| formula | symmetry | system | functional | remark | result |
|---|---|---|---|---|---|
| Hf2CoCu3Al2 | P3m1 | - | ML-r²SCAN | - | B0 148 GPa |
| SrLa2In2O7 | C2/c | Sr migration by the interstitial mechanism, charge: 2, path: the easiest | ML-HSE06 on a learned potential's paths | - | activation barrier for hopping 0.66 eV |
| a-Si₃₃Sc₄.₁O₄₄.₇N₁₈.₃ | - | - | an ML model of a learned potential | - | mass per unit volume 2.63 g/cm^3 |
| tetragonal Zr₉InZn₂ | #123 | - | ML-r²SCAN | - | formation energy from the elements -0.17 eV per atom |
| tetragonal LuTaO₄ | #88 | Ti_{Ta} | ML-DD-RSH-CAM | further charges may be stable | (-/0) CTL above the VBM 1.81 eV |
| interface of Zn₀.₅Hg₀.₅Se with In₀.₁₈₇₅Al₀.₃₁₂₅Ga₀.₅Sb on GaSb(110) | - | - | ML-HSE06 + spin-orbit coupling | this method failed a lab check | conduction band step from Hg₀.₅Zn₀.₅Se to In₀.₁₈₇₅Al₀.₃₁₂₅Ga₀.₅Sb 1.33 eV |
| tetragonal ScIn₂B₂ | #139 | - | ML-r²SCAN | - | free-carrier plasma frequency 5.20 eV |
| rhombohedral CaBeHf₂Se₆ | #148 | (0001) surface plane | ML-RPBE | - | S adsorption energy (RPBE) 0.82 eV |